Approximate values: calculated results with some random noise added.

The approximate r²SCAN prediction for the maximum E$_{saddle}$ among steps that move the dopant of silver-vacancy-assisted migration of silver-site molybdenum in Ag (#225, fcc) is about 0.75 eV.
The entry for $\mathrm{V_{Y}}$-$\mathrm{F_{O}}$ in cubic Y$_2$O$_3$ (#206) (remark: the host may rearrange around F_O–v_Y(+1)) records the approximate r²SCAN (2−/+) CTL above the VBM as about 0.62 eV.
Result for Pt5Ga3 on CdS(10-10) (remark: this method failed its lab check), approximate r²SCAN with HSE06 band edges level, Schottky barrier Φ$_p$: 2.08 eV.
Q: What is the approximate r²SCAN maximum E$_{saddle}$ among steps that move the dopant for copper-vacancy-assisted migration of copper-site gallium in Cu (#225, fcc)? A: 0.75 eV.
The approximate HSE06 value of the (3−/−) CTL below the CBM for $\mathrm{F_{i}}$-$\mathrm{Si_{Hf}}$ in monoclinic HfO$_2$ (#14) (remark: some electrons of Si_Hf–F_i(-3) may be the host's own; Si_Hf–F_i can rearrange into a lower defect) is about 0.27 eV.
Applied to $\mathrm{Zr_{Al}}$-$\mathrm{O_{N}}$ in 2H-AlN, approximate HSE06 gives the E$_b$ (neutral defects, isolated defects minus complex) as 1.59 eV.
If you need the interfacial segregation energy relative to bulk GaAs for substitutional Sb on the As site at the In$_{0.25}$Ga$_{0.75}$As/GaAs(001) interface (1.56 × 10¹⁴ atoms per square centimeter), approximate r²SCAN gives about 0.04 eV.
For a-Al$_2$O$_3$ with a crystalline Zr$_3$ScC$_4$ overlayer, interfacial oxygen 7 nm⁻² (remark: a learned potential made the glass), the approximate r²SCAN unrelaxed W$_{sep}$ is about 1.5 J/m².
For gallium interstitial migration in As1 B1 (#216, zinc-blende, q = +1) (remark: r2SCAN's barrier changed by -0.38 eV from the smaller supercell to the larger, so it may not be converged in the cell's size; In r2SCAN a form with the displaced host atom further from the guest, or the host further rearranged, lies up to 0.8 eV below the lowest compact form; The lowest form's or the saddle's largest moves, in the smaller cell and then in HSE06, add up to over 0.8 Å, so HSE06's value is less sure), we find the approximate HSE06 E$_{mig}$ for 3D diffusion to be about 0.7 eV.
The site-energy difference ΔE (In$_{0.5}$Al$_{0.5}$As interior − In$_{0.5}$Ga$_{0.5}$As interior) obtained with approximate HSE06 for Sc_Al, Sc_Ga or Sc_In at the In$_{0.5}$Al$_{0.5}$As/In$_{0.5}$Ga$_{0.5}$As(001) interface (1.44 × 10¹⁴ atoms per square centimeter) is about 0.15 eV.
We report the approximate r²SCAN E$_{mig}$ for 3D diffusion for Ti migration by the interstitial mechanism in ZnTe (F-43m, zinc-blende, charge +2, unpaired electrons: 2) as 0.9 eV.
The table lists the approximate r²SCAN E$_{seg}$ per defect for a Σ5(210) grain boundary in molybdenum with sulfur segregated to interstitial site 1 as about -2.80 eV.
Within the approximate r²SCAN+rVV10 with HSE06 band edges approximation, the conduction band offset (KH relative to Si$_3$N$_4$) for a KH(110)/trigonal Si$_3$N$_4$(10-10) junction takes the value about -0.22 eV.
Based on approximate r²SCAN+rVV10 with HSE06 band edges, the valence band offset (InSb relative to AlInAs$_2$) for an InSb(110)/AlInAs$_2$(112) [zincblende (110)] junction is estimated at about -0.05 eV.
The predicted conduction band offset (PbSe relative to Ge$_2$Sb$_2$Te$_5$) for Fm-3m PbSe(111) on P-3m1 Ge2Sb2Te5(0001), using approximate r²SCAN+rVV10 with HSE06 band edges, is 0.2 eV.
System: wide sample 3 of the a-Ti$_{0.50}$(Si,Ge)0.50/Si$_{0.5}$Ge$_{0.5}$ contact stack with C in place of Ge in the film (site 3, coordination shell of 4 Ti and 3 Si); functional: approximate HSE06+SOC; electron barrier height shift: 0.12 eV.
